Ba<sub>3</sub>SbN (P6<sub>3</sub>/mmc), C<sub>N</sub> defect, in the growth that favours it most; ML-r²SCAN+rVV10 with HSE06 band edges (remark: further charges may be stable); formation energy (E<sub>F</sub> = E<sub>g</sub>/2): 1.96 eV
Sr<sub>6</sub>Y<sub>2</sub>Al<sub>4</sub>O<sub>15</sub> (C2), Li<sub>Sr</sub> defect, in the growth that favours it most; ML-r²SCAN with HSE06 band edges (remark: further charges may be stable); formation energy (E<sub>F</sub> = E<sub>g</sub>/2): 0.25 eV
Dy3S2Cl5 (Pnma), interstitial H; an ML model of the study of a defect (r²SCAN+rVV10, against HSE06's band edges) (remark: further charges may be stable); defect formation energy for a midgap Fermi level, minimized over the allowed atomic chemical potentials: 1.65 eV
Ca2MgSbAs (Cmc21), Sb on Ca's site, in the growth that favours it most; ML-r²SCAN+rVV10 with HSE06 band edges (remark: further charges may be stable); formation energy (E<sub>F</sub> = E<sub>g</sub>/2): 1.99 eV
barium tetragermanate-type BaSi<sub>4</sub>O<sub>9</sub> (P321), Tm<sub>Ba</sub> defect, in the growth that favours it most; ML-r²SCAN with HSE06 band edges (remark: further charges may be stable); formation energy (E<sub>F</sub> = E<sub>g</sub>/2): 1.80 eV
K<sub>6</sub>CaCl<sub>8</sub> (Fm-3m), K<sub>i</sub> defect, in the growth that favours it most; ML-r²SCAN+rVV10 with HSE06 band edges (remark: further charges may be stable); formation energy (E<sub>F</sub> = E<sub>g</sub>/2): -1.46 eV
MnSb<sub>2</sub>O<sub>4</sub> (P4<sub>2</sub>/mbc), Vac<sub>O</sub> defect, in the growth that favours it most; ML-r²SCAN with HSE06 band edges (remark: further charges may be stable); formation energy (E<sub>F</sub> = E<sub>g</sub>/2): 1.39 eV
YInSe2 (R3m), interstitial Mo, in the growth that favours it most; ML-r²SCAN+rVV10 with HSE06 band edges (remark: further charges may be stable); formation energy (E<sub>F</sub> = E<sub>g</sub>/2): 2.69 eV